The point defect Ge_As in AsS (Pbcn) was studied in an ML model of the study of a defect (r²SCAN+rVV10, against HSE06's band edges) (remark: further charges may be stable), where its ΔHf of the defect at EF = E_VBM + Eg/2 in its most favorable growth limit equals 0.59 eV.
Within ML-r²SCAN+rVV10, melt-quenched amorphous Si₀.₅₈Ca₀.₃₆B₀.₀₆OxNy (N/(N+O) = 0.32) (remark: a learned potential made the glass) is found to have a Young's modulus of 93 GPa.
GdIrO3 (Cmcm) was studied in ML-r2SCAN, where its electronic dielectric permittivity εel (r2SCAN meta-GGA) equals 7.23.
Within ML-r²SCAN+rVV10, the (130) surface of Ba4Sn8GePd3O24 (Cmc21) is found to have an E_vac − E_VBM of 4.34 eV.